## amorphous Y₅₇H₄₃ (ρ = 1.469 g/cm³)
ML-r²SCAN+rVV10 results
remark: a learned potential made the glass
Young's modulus: 42 GPa

## amorphous Al83B17 oxynitride with 16% N
ML-r²SCAN+rVV10 results
remark: a learned potential made the glass
Young's modulus: 157 GPa

## amorphous Ge₃₉In₃₄As₂₇
ML-r²SCAN+rVV10 results
remark: a learned potential made the glass
Young's modulus: 55 GPa

## amorphous MgO–Al₂O₃–SiO₂ (51.5 mol% MgO, 19.8 mol% Al₂O₃, 28.7 mol% SiO₂)
ML-r²SCAN+rVV10 results
remark: a learned potential made the glass
Young's modulus: 115 GPa

## amorphous Ta71Fe29 oxide
ML-r²SCAN+rVV10 results
remark: a learned potential made the glass
Young's modulus: 90 GPa

## amorphous TiO₂–SnO₂–Al₂O₃–Ga₂O₃ (50 mol% TiO₂, 31 mol% SnO₂, 14.9 mol% Al₂O₃, 4.2 mol% Ga₂O₃)
ML-r²SCAN+rVV10 results
remark: a learned potential made the glass
Young's modulus: 133 GPa

## amorphous As48Sb22Al7Te23
ML-r²SCAN+rVV10 results
remark: a learned potential made the glass
Young's modulus: 30 GPa

## amorphous Al₄₅C₄₄H₁₁ (ρ = 2.649 g/cm³)
ML-r²SCAN+rVV10 results
remark: a learned potential made the glass
Young's modulus: 244 GPa

## amorphous ZnO–Al₂O₃–Ta₂O₅ (64.9 mol% ZnO, 29.7 mol% Al₂O₃, 5.4 mol% Ta₂O₅)
ML-r²SCAN+rVV10 results
remark: a learned potential made the glass
Young's modulus: 113 GPa

## amorphous As35Bi22S43
ML-r²SCAN+rVV10 results
remark: a learned potential made the glass
Young's modulus: 22 GPa

## amorphous Si₀.₄₅La₀.₄₁Al₀.₁₄O₁.₅₅N₀.₁₂
ML-r²SCAN+rVV10 results
remark: a learned potential made the glass
Young's modulus: 84 GPa

## amorphous Zr₇₉Ni₁₇Al₄
ML-r2SCAN results
remark: a learned potential made the glass; the modulus is about 15% above a fully relaxed glass's
Young's modulus: 71 GPa

## amorphous As₆₄Te₂₆Ge₁₀
ML-r²SCAN+rVV10 results
remark: a learned potential made the glass
Young's modulus: 25 GPa

## amorphous SnO₂–MgO–GeO₂ (59 mol% SnO₂, 24 mol% MgO, 17 mol% GeO₂)
ML-r²SCAN+rVV10 results
remark: a learned potential made the glass
Young's modulus: 119 GPa

## amorphous La₂O₃–Nb₂O₅ (71 mol% La₂O₃, 29 mol% Nb₂O₅)
ML-r²SCAN+rVV10 results
remark: a learned potential made the glass
Young's modulus: 79 GPa

## amorphous Si₀.₅₈Y₀.₃Zr₀.₁₂O₀.₇N₀.₇₆
ML-r²SCAN+rVV10 results
remark: a learned potential made the glass
Young's modulus: 137 GPa

## amorphous Mg55Si24Al21 oxide
ML-r²SCAN+rVV10 results
remark: a learned potential made the glass
Young's modulus: 115 GPa

## amorphous Ge23Se61S16
ML-r²SCAN+rVV10 results
remark: a learned potential made the glass
Young's modulus: 13 GPa

## amorphous Co90Si5B5
ML-r2SCAN results
remark: a learned potential made the glass; the modulus is about 15% above a fully relaxed glass's
Young's modulus: 159 GPa

## amorphous SiO₂–MgO–Li₂O (59.1 mol% SiO₂, 33.3 mol% MgO, 7.5 mol% Li₂O)
ML-r²SCAN+rVV10 results
remark: a learned potential made the glass
Young's modulus: 82 GPa

## amorphous Si₀.₈₃Al₀.₁₇O₁.₄₂N₀.₃₃
ML-r²SCAN+rVV10 results
remark: a learned potential made the glass
Young's modulus: 104 GPa

## amorphous S₈₈Sb₇Ge₅
ML-r²SCAN+rVV10 results
remark: a learned potential made the glass
Young's modulus: 11 GPa

## amorphous Ga₂O₃–In₂O₃–GeO₂–SiO₂ (28.7 mol% Ga₂O₃, 26.4 mol% In₂O₃, 27.9 mol% GeO₂, 17.1 mol% SiO₂)
ML-r²SCAN+rVV10 results
remark: a learned potential made the glass
Young's modulus: 96 GPa

## amorphous HfO₂–Lu₂O₃–Ta₂O₅ (73.4 mol% HfO₂, 16.5 mol% Lu₂O₃, 10.1 mol% Ta₂O₅)
ML-r²SCAN+rVV10 results
remark: a learned potential made the glass
Young's modulus: 133 GPa